Q: What does ML-r2SCAN+U+rVV10 give for Mn6Si5B3N13O7 in Amm2?
A: The energy of formation is -1.56 eV/atom.

Q: What does ML-hybrid DFT (HSE06) give for KNbAlIn3N6 in I-42d?
A: The predicted band gap is 2.30 eV.

Q: What does ML-DFT (r2SCAN) give for Zn3TeSe2 in Cc?
A: The shear modulus is 28.5 GPa.

Task: estimate the ML-r2SCAN with HSE06's shift result for amorphous La56Si28Al11W5 oxide (remark: a learned potential made the glass; this method failed a lab check).
Answer: predicted Tauc gap 5.11 eV

Q: What does ML-DFT (r2SCAN) give for Nb2Mo2C3 in Pmn21?
A: The energy of formation is -0.37 eV/atom.

Q: What does ML-DFT (r2SCAN) give for Ca2Cr3Ga7RuN10 in P4/mmm?
A: The energy of formation is -0.56 eV/atom.

Task: estimate the ML-r2SCAN with HSE06's shift result for amorphous As24Se27S49 (remark: a learned potential made the glass; this method failed a lab check).
Answer: predicted Tauc gap 1.88 eV

Task: estimate the ML-DFT (r2SCAN) result for a dilute Sc solute in Mg in Im-3m.
Answer: heat of solution from its element 0.23 eV

Q: What does ML-hybrid DFT (HSE06) give for the point defect C_As in InGeAsO6 in P321 (remark: further charges may be stable)?
A: The transition level above valence band (0/-1) is 1.45 eV.

Task: estimate the ML-DFT (r2SCAN) result for Li3Mo15Se19 in P21/m.
Answer: bulk modulus 39.9 GPa

Q: What does ML-DFT (r2SCAN) give for N-doped Cu at 400 K?
A: The free energy of segregation to grain boundaries is -0.68 eV.

Task: estimate the ML-r2SCAN+rVV10 result for a film of Bi2O2Se(103) on BaMgF4(010) (remark: this method failed a lab check).
Answer: work of separation 0.48 J/m²